Predictions of a model fitted to DFT for real and hypothetical materials (not first-principles results).

Calculations on hexagonal Ti₄Sn₂MgSc (#186) with ML-r²SCAN yield an elastic constant (C44) of 50.9 GPa.

Calculations on Ir(100) on SrPd₂(111) with ML-r2SCAN+rVV10 yield a contact potential of 2.79 eV.